compound  space group  theory  frequency of the strongest IR mode [cm⁻¹]
Na2SeO3  P-3  ML-r2SCAN  725
rhombohedral Al20Li4O31  R3, rhombohedral  ML-r2SCAN  533
triclinic K9O22Sn6V3  P-1, triclinic  ML-r2SCAN  502
orthorhombic NdO5SmSn  P2_12_12, orthorhombic  ML-r2SCAN  323